| Crystal | Space group | Functional | Remark | Result |
|---|---|---|---|---|
| Zn(0001)–Sr-terminated orthorhombic perovskite-type SrSnO$_3$(010) interface | - | ML-r2SCAN+rVV10 | this method failed a lab check | work of separation 0.75 J/m² |
| AgOs deposited on a-HfO$_2$ | - | ML-r²SCAN | a learned potential made the glass | unrelaxed work of separation 0.68 J/m² |
| bixbyite Ho$_2$O$_3$(100) on top of scheelite-type SrZnF$_4$(001) | - | ML-r2SCAN+rVV10 with HSE06 band edges | 4f levels left out | valence offset (film less substrate) 2.88 eV |
| triclinic H2 I4 Te1 | P-1 | ML-r2SCAN+rVV10 | - | electron effective mass 0.63 electron masses |
| orthorhombic Mn1 Se3 Sn1 Zn1 | Cmcm | ML-HSE06 | - | electronic permittivity 9.2 |
| Ni(111) on MoC(10−11) (tungsten carbide structure) | - | ML-r2SCAN+rVV10 | this method failed a lab check | work of separation 4.10 J/m² |
| amorphous Te$_{0.64}$Ge$_{0.19}$Ti$_{0.17}$O$_2$ | - | ML-r²SCAN | a learned potential made the glass | static dielectric constant 19.0 |
| Al$_{0.25}$Ga$_{0.75}$As$_{0.5}$P$_{0.5}$/AlAs heterostructure grown on Al$_{0.25}$Ga$_{0.75}$P(110) | - | ML-HSE06+SOC | this method failed a lab check | hole barrier from the first layer into the second 0.10 eV |
| HfNiSb3Ru3O12 | P-4 | ML-r2SCAN+U | - | formation energy -1.62 eV per atom |
| tetragonal Ga4 Ni1 Si3 Sr2 | P-4m2 | ML-r²SCAN | - | formation energy -0.36 eV per atom |
| tetragonal Pd5 Se1 Zn1 | P4/mmm | ML-r²SCAN | - | phonon-limited resistivity at 300 K 27.7 μΩ cm |
| amorphous Zr60Y29La11 oxide | - | ML-r2SCAN+rVV10 | a learned potential made the glass | Young's modulus 124 GPa |
| YCuP2 | P4/nmm | ML-r²SCAN | - | plasma frequency 5.26 eV |
| C9H14Cl2O2 | P-1 | ML-r2SCAN+rVV10 | - | formation energy -0.28 eV per atom |
| trigonal B1 C8 P1 Si8 | P3m1 | ML-r2SCAN+rVV10, without spin-orbit coupling, over all directions | - | electron effective mass 0.37 electron masses |
| GaAs0.9375P0.0625/In0.4375Al0.5625P0.625Sb0.375 on In0.0625Al0.9375P(001) | - | ML-HSE06+SOC | this method failed a lab check | electron barrier from the first layer into the second -0.41 eV |